SrInPSe in R3m, Sr on In's site by ML-HSE06 (remark: further charges may be stable) → acceptor level (0/-1) above Ev 0.19 eV
Ta2Pd3Se8 in Pbam, Ni on Ta's site by ML-HSE06 (remark: further charges may be stable) → acceptor level (0/-1) above Ev 0.71 eV
monoclinic Be2Cd2Te3Se in C2, Se monovacancy (V_{Se}) by ML-DD-RSH-CAM (remark: further charges may be stable) → acceptor level (0/-1) above Ev 2.29 eV
Ca15PoS14 in Immm, P on S's site by ML-HSE06 (remark: further charges may be stable) → acceptor level (0/-1) above Ev 0.48 eV
cubic SnTe3O8 in Ia-3, antisite Sn on the Te sublattice (Sn_{Te}) by ML-r²SCAN with HSE06 band edges (remark: further charges may be stable) → acceptor level (0/-1) above Ev 2.52 eV
CdGeAs2 in I-42d, Al on Ge's site by ML-HSE06 (remark: further charges may be stable) → acceptor level (0/-1) above Ev 0.02 eV
Li2SnGe4N4 in I-42d, interstitial N by ML-r²SCAN with HSE06 band edges (remark: further charges may be stable) → acceptor level (0/-1) above Ev 1.07 eV
AlF3 in Cmcm, Be on Al's site by ML-HSE06 (remark: further charges may be stable) → acceptor level (0/-1) above Ev 2.26 eV